Machine-learning estimates, not calculations

Aem2 Ta3S2(010) on Fd-3m LaMg2(110)
functional: ML-estimated r²SCAN+rVV10
separation work: 1.58 J m-2

TiO2(101) [I41/amd] with an AlInN2(100) [Pmc21] [wurtzite (11-20)] overlayer
functional: ML-estimated r²SCAN+rVV10
separation work: 1.35 J m-2

Cs2Se3(110) [Cmc21] with a RbHoS2(0001) [R-3m] overlayer
functional: ML-estimated r²SCAN+rVV10
separation work: 0.38 J m-2

P63/mcm Ti5Si3(10-10) on Fm-3m LiI(110)
functional: ML-estimated r²SCAN+rVV10
remark: this method failed a lab check: work of separation
separation work: 1.05 J m-2